crystal & symmetry & system & theory & migration barrier [eV] \\
\hline
Lu$_{2}$Zr$_{2}$O$_{7}$ & Fd$\bar{3}$m & Lu vacancy hopping, ion charge: 3, path: the easiest & ML-r2SCAN on a learned potential's paths & 2.3 \\
In$_{8}$As$_{7}$P & F$\bar{4}$3m & In vacancy hopping, ion charge: 3, path: the easiest & ML-r2SCAN on a learned potential's paths & 1.7 \\
V$_{6}$CrGaMo$_{4}$O$_{21}$ & R$\bar{3}$m & O vacancy hopping, ion charge: -2, path: the easiest & ML-r2SCAN+U on a learned potential's paths & 1.0 \\
K4ThMo4O16 & I41/a & Mo migration by the vacancy mechanism, charge: 1, path: the easiest & ML-HSE06 on a learned potential's paths & 1.9 \\
PZT 75/25 & R3c & Ti vacancy hopping, ion charge: 2, path: the easiest & ML-HSE06 on a learned potential's paths & 3.1 \\
CaWO4 & I41/a & Ca migration by the interstitial mechanism, charge: 2, path: the easiest & ML-HSE06 on a learned potential's paths & 0.5 \\
KBPO$_{4}$F & Cc & F$_{i}$ diffusion, ion charge: -1, path: the easiest & ML-HSE06 on a learned potential's paths & 0.2 \\
InSb & F-43m & Sb migration by the interstitial mechanism, path: the easiest & ML-r2SCAN+rVV10 on a learned potential's paths & 0.3 \\
CaZnO$_{2}$ & Im$\bar{3}$m & Ca vacancy hopping, ion charge: 2, path: the easiest & ML-r2SCAN on a learned potential's paths & 1.1 \\
NiSnF6 & R-3 & F migration by the vacancy mechanism, charge: -1, path: the easiest & ML-HSE06 on a learned potential's paths & 0.7 \\
CaZr3Be9V3 & Ama2 & V migration by the vacancy mechanism, path: the easiest & ML-r2SCAN on a learned potential's paths & 1.4 \\
zinc diphosphide & P2$_{1}$/c & Zn vacancy hopping, ion charge: 2, path: the easiest & ML-r2SCAN on a learned potential's paths & 1.5 \\